Estimates for ideal, clean interfaces

estimated r2SCAN+rVV10 gives a PtIn2(111) [Fm-3m]/Rh(111) [Fm-3m] stack a separation work of 3 J/m^2. estimated r2SCAN+rVV10 predicts that a CeO2(110) [Fm-3m]/CdTe(110) [F-43m] stack has a separation work of 0.5 J/m^2.